{"formula": "amorphous Co34Fe20B21Ge25", "xc": "ML-r²SCAN", "remark": "a learned potential made the glass", "formation energy per atom [eV atom⁻¹]": 0.05}
{"formula": "amorphous Mo34Sc33Lu33 oxide", "xc": "ML-r2SCAN+rVV10", "remark": "a learned potential made the glass", "formation energy per atom [eV atom⁻¹]": -3.19}
{"formula": "glassy Si₇Se₉₃", "xc": "ML-r2SCAN+rVV10", "remark": "a learned potential made the glass", "formation energy per atom [eV atom⁻¹]": -0.01}
{"formula": "glassy 61.6In₂O₃–17Ga₂O₃–21.4TiO₂ (mol%)", "xc": "ML-r2SCAN+rVV10", "remark": "a learned potential made the glass", "formation energy per atom [eV atom⁻¹]": -2.03}
{"formula": "glassy 56La₂O₃–44Bi₂O₃ (mol%)", "xc": "ML-r2SCAN+rVV10", "remark": "a learned potential made the glass", "formation energy per atom [eV atom⁻¹]": -2.63}
{"formula": "melt-quenched amorphous Ti₇₆Cu₁₇B₇", "xc": "ML-r²SCAN", "remark": "a learned potential made the glass", "formation energy per atom [eV atom⁻¹]": -0.01}
{"formula": "glassy Ge₄₉Si₂₃Te₁₇Se₁₁", "xc": "ML-r2SCAN+rVV10", "remark": "a learned potential made the glass", "formation energy per atom [eV atom⁻¹]": 0.08}
{"formula": "glassy Te₀.₉Nb₀.₁O₀.₃₀₉N₁.₁₆₁", "xc": "ML-r2SCAN+rVV10", "remark": "a learned potential made the glass", "formation energy per atom [eV atom⁻¹]": -0.24}